Surrogate-model predictions for known or invented materials (not simulated directly):

ML-HSE06+SOC run on InGaAs (In fraction 0.5625)/In0.25Al0.75As0.625Sb0.375 heterostructure, (001) orientation, at the in-plane lattice constant of InP (remark: this method failed a lab check) finished: Ev(In0.5625Ga0.4375As) - Ev(In0.25Al0.75As0.625Sb0.375) = -0.07 eV
ML-HSE06+SOC run on In0.5625Al0.0625Ga0.375As/HgCdSe (Hg fraction 0.125) heterostructure, (001) orientation, at the in-plane lattice constant of In0.3125Ga0.6875As (remark: this method failed a lab check) finished: Ev(In0.5625Al0.0625Ga0.375As) - Ev(Hg0.125Cd0.875Se) = 0.58 eV
ML-HSE06+SOC run on AlAsP (P fraction 0.5)/GaAs heterostructure, (001) orientation, at the in-plane lattice constant of GaP (remark: this method failed a lab check) finished: Ev(AlAs0.5P0.5) - Ev(GaAs) = -0.93 eV
ML-HSE06+SOC run on ZnSeTe (Te fraction 0.1875)/AlGaAs (Al fraction 0.1875) heterostructure, (110) orientation, at the in-plane lattice constant of GaP (remark: this method failed a lab check) finished: Ev(ZnSe0.8125Te0.1875) - Ev(Al0.1875Ga0.8125As) = -0.50 eV
ML-HSE06+SOC run on InGaAs (In fraction 0.375)/ZnS0.3125Se0.5Te0.1875 heterostructure, (001) orientation, at the in-plane lattice constant of GaAs (remark: this method failed a lab check) finished: Ev(In0.375Ga0.625As) - Ev(ZnS0.3125Se0.5Te0.1875) = 0.81 eV
ML-HSE06+SOC run on In0.5Al0.125Ga0.375As/In0.875Al0.125As0.0625P0.9375 heterostructure, (001) orientation, at the in-plane lattice constant of InP (remark: this method failed a lab check) finished: Ev(In0.5Al0.125Ga0.375As) - Ev(In0.875Al0.125As0.0625P0.9375) = 0.38 eV
ML-HSE06+SOC run on InGaAs (In fraction 0.5)/In0.375Al0.625As0.4375Sb0.5625 heterostructure, (001) orientation, at the in-plane lattice constant of InP (remark: this method failed a lab check) finished: Ev(In0.5Ga0.5As) - Ev(In0.375Al0.625As0.4375Sb0.5625) = -0.34 eV
ML-HSE06+SOC run on In0.4375Ga0.5625As0.125P0.875/AlGaAs (Al fraction 0.1875) heterostructure, (110) orientation, at the in-plane lattice constant of GaSb (remark: this method failed a lab check) finished: Ev(In0.4375Ga0.5625As0.125P0.875) - Ev(Al0.1875Ga0.8125As) = -0.21 eV
ML-HSE06+SOC run on AlAs/In0.1875Ga0.8125As0.875Sb0.125 heterostructure, (001) orientation, at the in-plane lattice constant of AlAs0.75P0.25 (remark: this method failed a lab check) finished: Ev(AlAs) - Ev(In0.1875Ga0.8125As0.875Sb0.125) = -0.90 eV
ML-HSE06+SOC run on HgMgTe (Hg fraction 0.3125)/CdTe heterostructure, (001) orientation, at the in-plane lattice constant of CdSe0.0625Te0.9375 (remark: this method failed a lab check) finished: Ev(Hg0.3125Mg0.6875Te) - Ev(CdTe) = -0.25 eV
ML-HSE06+SOC run on In0.375Al0.1875Ga0.4375As/In0.5625Ga0.4375As on CdSe0.6875Te0.3125(110) (remark: this method failed a lab check) finished: Ev(In0.375Al0.1875Ga0.4375As) - Ev(In0.5625Ga0.4375As) = -0.04 eV
ML-HSE06+SOC run on InGaAs (In fraction 0.6875)/InAlAs (In fraction 0.125) heterostructure, (110) orientation, at the in-plane lattice constant of In0.3125Ga0.6875As (remark: this method failed a lab check) finished: Ev(In0.6875Ga0.3125As) - Ev(In0.125Al0.875As) = 0.59 eV
ML-HSE06+SOC run on Al0.125Ga0.875Sb/Cd0.125Mg0.875S on GaAs(001) (remark: this method failed a lab check) finished: Ev(Al0.125Ga0.875Sb) - Ev(Cd0.125Mg0.875S) = 2.54 eV
ML-HSE06+SOC run on In0.375Al0.5Ga0.125N/AlSb heterostructure, (0001) orientation, at the in-plane lattice constant of GaN (remark: this method failed a lab check) finished: Ev(In0.375Al0.5Ga0.125N) - Ev(AlSb) = -1.39 eV
ML-HSE06+SOC run on In0.8125Ga0.1875As/GaAs0.3125Sb0.6875 on InP(001) (remark: this method failed a lab check) finished: Ev(In0.8125Ga0.1875As) - Ev(GaAs0.3125Sb0.6875) = -0.48 eV
ML-HSE06+SOC run on Al0.125Ga0.875As0.875Sb0.125/GaAsP (P fraction 0.875) heterostructure, (001) orientation, at the in-plane lattice constant of GaAs (remark: this method failed a lab check) finished: Ev(Al0.125Ga0.875As0.875Sb0.125) - Ev(GaAs0.125P0.875) = 0.38 eV
ML-HSE06+SOC run on AlGaAs (Al fraction 0.5625)/InGaP (In fraction 0.3125) heterostructure, (001) orientation, at the in-plane lattice constant of InP (remark: this method failed a lab check) finished: Ev(Al0.5625Ga0.4375As) - Ev(In0.3125Ga0.6875P) = 0.02 eV
ML-HSE06+SOC run on Zn0.5Cd0.375Mg0.125S/Zn0.75Mg0.25Se on Ge(110) (remark: this method failed a lab check) finished: Ev(Zn0.5Cd0.375Mg0.125S) - Ev(Zn0.75Mg0.25Se) = -0.53 eV
ML-HSE06+SOC run on AlAsSb (Sb fraction 0.4375)/In0.75Al0.25As0.5P0.5 heterostructure, (001) orientation, at the in-plane lattice constant of In0.375Al0.625As (remark: this method failed a lab check) finished: Ev(AlAs0.5625Sb0.4375) - Ev(In0.75Al0.25As0.5P0.5) = 0.30 eV
ML-HSE06+SOC run on Al0.0625Ga0.9375As0.1875Sb0.8125/AlAsP (P fraction 0.1875) heterostructure, (001) orientation, at the in-plane lattice constant of GaAs0.8125Sb0.1875 (remark: this method failed a lab check) finished: Ev(Al0.0625Ga0.9375As0.1875Sb0.8125) - Ev(AlAs0.8125P0.1875) = 1.45 eV
ML-HSE06+SOC run on In0.625Al0.375As0.9375Sb0.0625/In0.5Ga0.5As0.625Sb0.375 heterostructure, (001) orientation, at the in-plane lattice constant of InP (remark: this method failed a lab check) finished: Ev(In0.625Al0.375As0.9375Sb0.0625) - Ev(In0.5Ga0.5As0.625Sb0.375) = -0.52 eV
ML-HSE06+SOC run on InGaAs (In fraction 0.875)/AlGaSb (Al fraction 0.5625) heterostructure, (001) orientation, at the in-plane lattice constant of GaSb (remark: this method failed a lab check) finished: Ev(In0.875Ga0.125As) - Ev(Al0.5625Ga0.4375Sb) = -0.31 eV
ML-HSE06+SOC run on In0.0625Al0.9375As0.5P0.5/AlGaAs (Al fraction 0.1875) heterostructure, (110) orientation, at the in-plane lattice constant of Al0.75Ga0.25As (remark: this method failed a lab check) finished: Ev(In0.0625Al0.9375As0.5P0.5) - Ev(Al0.1875Ga0.8125As) = -0.60 eV
ML-HSE06+SOC run on AlAs/AlAsSb (Sb fraction 0.625) heterostructure, (001) orientation, at the in-plane lattice constant of GaSb (remark: this method failed a lab check) finished: Ev(AlAs) - Ev(AlAs0.375Sb0.625) = -0.28 eV